Estimates, from a fitted model

Note that the room-temperature ML-estimated Debye temperature of Ta0.4Fe0.6 is 399 kelvin.
Note that the room-temperature ML-estimated Debye temperature of AlGa3 is 292 kelvin.
Note that the room-temperature ML-estimated Debye temperature of LiTmMgCuSn2 is 237 kelvin.
Note that the room-temperature ML-estimated Debye temperature of ordered Na0.5Li1.5S is 653 kelvin.
Note that the room-temperature ML-estimated Debye temperature of Ir0.58Cl0.36Sn1.2Se0.8 is 182 kelvin.
Note that the room-temperature ML-estimated Debye temperature of ZnKCo2Sb2 is 216 kelvin.
Note that the room-temperature ML-estimated Debye temperature of Zr2B4Ru5 is 436 kelvin.
Note that the room-temperature ML-estimated Debye temperature of Ba2Sm2Bi2Se is 187 kelvin.